Machine-learning estimates, not calculations

compound  method  remark  work of separation [J/m²]
zirconium tritelluride (001) [P21/m] on molybdenum monoboride (001) [I41/amd]  ML-estimated r2SCAN+rVV10  -  1.03
vanadium(100) [Im-3m] on Cu2ZnGeTe4(001) [I-4]  ML-estimated r2SCAN+rVV10  this method failed a lab check: work of separation  2.84
ytterbium disilicide (11-20) [P6/mmm] on platinum manganese (110) [P4/mmm]  ML-estimated r2SCAN+rVV10  -  2.79
Co2MnAl(110) [Fm-3m] on bismuth oxyselenide (103) [I4/mmm]  ML-estimated r2SCAN+rVV10  this method failed a lab check: work of separation  1.61
Mo3Ge(100) [Pm-3n] on aluminum nitride (10-10) [P63mc]  ML-estimated r2SCAN+rVV10  this method failed a lab check: work of separation  2.76
Pm-3m YZn(100) on Pm-3m LaPb3(110)  ML-estimated r2SCAN+rVV10  -  2.19
cobalt(0001) [P63/mmc] on SrZrN2(10-14) [R-3m]  ML-estimated r2SCAN+rVV10  this method failed a lab check: work of separation  1.18
tungsten(100) [Pm-3n] on beryllium telluride (100) [F-43m]  ML-estimated r2SCAN+rVV10  this method failed a lab check: work of separation  2.41
cesium(110) [Im-3m] on SrBi2O4(100) [C2/m]  ML-estimated r2SCAN+rVV10  this method failed a lab check: work of separation  0.26
N-terminated ε-TaN-type tantalum nitride (11−21)–titanium aluminide (101) interface  ML-estimated r2SCAN+rVV10  this method has passed no lab check, and failed one on pairs that react  3.46
tellurium trioxide (01-12) [R-3c] on osmium diphosphide (010) [Pnnm]  ML-estimated r2SCAN+rVV10  -  2.56
Y3Ge5(010) [Fdd2] on BaAg5(10-10) [P6/mmm]  ML-estimated r2SCAN+rVV10  -  1.51
nickel antimonide (0001) [P63/mmc] on lanthanum vanadate (010) [P21/c]  ML-estimated r2SCAN+rVV10  this method failed a lab check: work of separation  1.23
lutetium(10-11) [P63/mmc] on indium arsenide (110) [F-43m]  ML-estimated r2SCAN+rVV10  this method failed a lab check: work of separation  2.32
Im-3m Ta(111) on Fm-3m Cu(100)  ML-estimated r2SCAN+rVV10  -  3.62
CoGa(111) [Pm-3m] on SrMg2Sb2(0001) [P-3m1]  ML-estimated r2SCAN+rVV10  this method failed a lab check: work of separation  2.11
Fm-3m HfB12(110) on Fm-3m Cu(110)  ML-estimated r2SCAN+rVV10  -  4.29
niobium digermanide (10-10) [P6222] on lead chlorofluoride (001) [P4/nmm]  ML-estimated r2SCAN+rVV10  this method failed a lab check: work of separation  0.81
Pnma CaTiO3(010) on P4/nmm BiOBr(001)  ML-estimated r2SCAN+rVV10  -  0.46
AuSn4(001) [Ccce] on germanium telluride (11-20) [R3m]  ML-estimated r2SCAN+rVV10  this method failed a lab check: work of separation  0.68
vanadium nitride (110)–lanthanum(111) interface  ML-estimated r2SCAN+rVV10  this method has passed no lab check, and failed one on pairs that react  3.21
praseodymium dihydride (111) [Fm-3m] on lanthanum(0001) [P63/mmc]  ML-estimated r2SCAN+rVV10  -  1.61
silicon diselenide (110) [Ibam] on lead titanate (100) [P4mm]  ML-estimated r2SCAN+rVV10  -  0.29
I4/mmm ZrH2(112) on I4/mmm Tb2O2Te(103)  ML-estimated r2SCAN+rVV10  this method failed a lab check: work of separation  1.54
hafnium oxide (101) [P42/nmc] on chromium tribromide (0001) [R-3]  ML-estimated r2SCAN+rVV10  -  0.34
LaGa2(10-12) [P6/mmm] on K2MgH4(001) [I4/mmm]  ML-estimated r2SCAN+rVV10  this method failed a lab check: work of separation  0.6
I4/mcm Cr5B3(101) on C2/m Al2O3(100)  ML-estimated r2SCAN+rVV10  this method failed a lab check: work of separation  1.33
Pm-3m ScAl3(111) on Pm-3m FeNi3(111)  ML-estimated r2SCAN+rVV10  -  3.8
Pm-3m TbZn(100) on I4/mcm W5Si3(100)  ML-estimated r2SCAN+rVV10  -  3.74
Nb5N6(10-10) [P63/mcm] on bismuth iridate (100) [Fd-3m]  ML-estimated r2SCAN+rVV10  -  3.31
strontium(0001) [P63/mmc] on vanadium nitride (100) [Fm-3m]  ML-estimated r2SCAN+rVV10  -  1.31
BaNb4O6(001) [P4/mmm] on KGa3(112) [I-4m2]  ML-estimated r2SCAN+rVV10  this method failed a lab check: work of separation  1.13